Approximate values from a learned model for known or invented materials (not first-principles results):

Crystal, Symmetry, Case, Functional, Remark, Result
film of Ta (110) on BN (110) (zinc blende structure), -, -, ML-r2SCAN+rVV10, this method failed a lab check, interfacial work of separation 2.96 J m⁻²
YAlO3/NaSbO3 interface on La0.5Bi0.5AlO3(001), -, -, an ML model of a dielectric-dependent hybrid + SOC, this method failed a lab check, E_v(YAlO3) - E_v(NaSbO3) 0.70 eV
In0.625Ga0.375As0.8125P0.1875/In0.125Al0.6875Ga0.1875As0.6875Sb0.3125 on AlSb(001), -, -, ML-HSE06 + SOC, this method failed a lab check, E_c(In0.125Al0.6875Ga0.1875As0.6875Sb0.3125) - E_c(In0.625Ga0.375As0.8125P0.1875) 0.86 eV
Lu2O3 (110)/XeIF7 (112) junction, -, -, ML-r2SCAN+rVV10, this method failed a lab check, interfacial work of separation 1.34 J m⁻²
YLuO3/SrHf0.25Sn0.75O3 on Ba0.5Pb0.5Hf0.75Sn0.25O3(001), -, -, an ML model of a dielectric-dependent hybrid + SOC, this method failed a lab check, E_v(YLuO3) - E_v(SrHf0.25Sn0.75O3) 1.01 eV
CoSn (10-10)/LaOS (111), -, -, ML-r2SCAN+rVV10 with HSE06 band edges, this method failed a lab check, Φ_Bn 1.64 eV
I2Zn, P4_2/mnm, -, ML-HSE06, -, predicted band gap 3.14 eV
Ba3O9P2Rb5Sc3Zn2, P-1, -, ML-HSE06, -, predicted band gap 2.29 eV
Mg0.25Zn0.75O/Mg0.125Cd0.125Zn0.75O interface on Al0.25Ga0.75N(0001), -, -, ML-HSE06 + SOC, this method failed a lab check, E_v(Mg0.25Zn0.75O) - E_v(Mg0.125Cd0.125Zn0.75O) -0.15 eV
GaAs0.375Sb0.625/GaAs interface on AlP0.375Sb0.625(110), -, -, ML-HSE06 + SOC, this method failed a lab check, E_v(GaAs0.375Sb0.625) - E_v(GaAs) 0.36 eV
C16H21AlClBr, P-1, -, ML-r2SCAN+rVV10, -, effective mass of holes 8.6 m_e
film of Ti (0001) on WB (110) (α-MoB structure), -, -, ML-r2SCAN+rVV10, this method failed a lab check, interfacial work of separation 5.03 J m⁻²
CuScSe2, R3m, "V_Se defect, growth conditions giving the lowest defect formation energy", ML-r2SCAN with HSE06 band edges, further charges may be stable, formation energy with the Fermi level at midgap 2.63 eV
Ti2AsC, P63/mmc, -, ML-r²SCAN, -, ΔH_f -1.01 eV atom⁻¹
film of Ce (111) on TiO2 (101) (rutile structure), -, -, ML-r2SCAN+rVV10, this method failed a lab check, interfacial work of separation 2.52 J m⁻²
BiKTe2, Fd-3m, -, ML-r²SCAN, -, electron effective mass m* 0.229 m_e
V3Ni4Ga2, P-3m1, -, ML-r²SCAN, -, bulk resistivity at room temperature 151 micro-ohm cm
Ca7Co8H24S, Pbca, -, ML-r²SCAN, -, static ε_r 17.0
P2Se2Zn5, P-4m2, T = 300 K, ML-r²SCAN, -, phonon thermal conductivity of the isotopically pure crystal 2.09 W/m·K
S2CsSe3 bilayer, -, -, ML-r2SCAN+rVV10, this method failed a lab check, work of adhesion 0.265 J m⁻²
Cs2F25SrTl9Zr3, R3m, -, ML-DD-RSH-CAM with spin-orbit coupling, -, predicted band gap 6.82 eV
Ta3Nb4V, P4/mmm, -, ML-r²SCAN, -, predicted band gap 0.00 eV
Si (110)/CsS (011) heterostructure, -, -, ML-r2SCAN+rVV10 with HSE06 band edges, -, E_v(Si) - E_v(CsS) 0.30 eV
CrMoP, Pnma, -, ML-r²SCAN, -, predicted band gap 0.00 eV